Compound	Theory	Remark	Average CN
a-Ge21Sb14Se61S4	ML-r2SCAN+rVV10	a learned potential made the glass	2.6
a-Ge48As25Ti27	ML-r2SCAN+rVV10	a learned potential made the glass	6.7
amorphous B13H52Si18N17 at 1.733 g/cm³	ML-r2SCAN+rVV10	a learned potential made the glass; the potential biases the coordination	3.7
a-Ge7Sb4Se63Te26	ML-r2SCAN+rVV10	a learned potential made the glass	2.3
a-Ta28S47Se25	ML-r2SCAN+rVV10	a learned potential made the glass	4.3
a-Al28Te15Se57	ML-r2SCAN+rVV10	a learned potential made the glass	3.1
amorphous W57Ir33Fe10 alloy	ML-r2SCAN meta-GGA	a learned potential made the glass	12.3
amorphous Co44B10Ta33Fe13	ML-r2SCAN meta-GGA	a learned potential made the glass	12.2